Surrogate-model predictions

formula  symmetry  case  method  result
α-Al2O3  -  Ta on Al's site next to interstitial Cr  ML-predicted HSE06  binding energy associated with Ta_Al(+1) + Cr_i(0) → Ta_Al–Cr_i(+1) 1.47 eV
HfO2  Pca21  Si_Hf-W_Hf complex  ML-HSE06  binding energy of the -1 complex 0.17 eV
α-quartz SiO2  -  single C atom replacing Si with the Se-on-O substitution as its nearest neighbour  surrogate HSE06  binding energy (positive if they attract) (C_Si(0) + Se_O(+1) → C_Si–Se_O(+1)) 1.51 eV